{"formula": "barium cadmium telluride (Ba3CdTe4)", "sg": "#118", "xc": "ML-r²SCAN+rVV10", "K0 [GPa]": 32}
{"formula": "MgS/HgxZn1−xS (x = 0.5) heterostructure, (001) orientation, at the in-plane lattice constant of Cd0.4375Mg0.5625S", "xc": "ML-HSE06 with spin–orbit coupling", "remark": "this method failed a lab check", "CBO (Hg0.5Zn0.5S − MgS) [eV]": -1.6}
{"formula": "Ba3Ho4O9", "sg": "R32", "case": "(10-11) surface, from the bulk band edges", "xc": "ML-DFT (r2SCAN)", "remark": "4f levels left out", "valence band maximum below the vacuum level [eV]": 4.8}
{"formula": "lithium aluminum sulfide (LiAl5S8)", "sg": "#216", "case": "interstitial aluminum (Al(i)) diffusion, ion charge: 1, path: the easiest", "xc": "ML-HSE06 on a learned potential's paths", "migration energy barrier [eV]": 1.2}
{"formula": "BaZnSn2 intermetallic", "sg": "#99", "xc": "ML-DFT (r2SCAN)", "predicted bandgap [eV]": 0.0}
{"formula": "ErSi/O-terminated diamond(100) interface", "xc": "ML-r²SCAN with HSE06 band edges", "remark": "this method failed a lab check; 4f levels left out", "φBn [eV]": 3.5}
{"formula": "amorphous Al58Co20Si18La4 oxide", "xc": "ML-r²SCAN+rVV10", "remark": "a learned potential made the glass", "density ρ [g/cm3]": 3.5}
{"formula": "magnesium mercury cadmium sulfide (MgHg2CdS4)", "sg": "#121", "xc": "ML-DFT (r2SCAN)", "predicted bandgap [eV]": 1.2}
{"formula": "CaTe(100)/FeSe2(101) junction", "xc": "ML-r²SCAN+rVV10", "remark": "this method failed a lab check", "work of separation (WoS) [J/m2]": 0.5}
{"formula": "iridium tin germanide (IrSn3Ge)", "sg": "#12", "xc": "ML-DFT (r2SCAN)", "formation energy [eV per atom]": -0.1}
{"formula": "LaK2MgIn4 intermetallic", "sg": "#166", "xc": "ML-DFT (r2SCAN)", "Drude plasma frequency [eV]": 3.1}
{"formula": "barium magnesium tungsten fluoride (BaMgWF7)", "sg": "#14", "xc": "ML-r²SCAN+U and HSE06", "static relative permittivity": 8}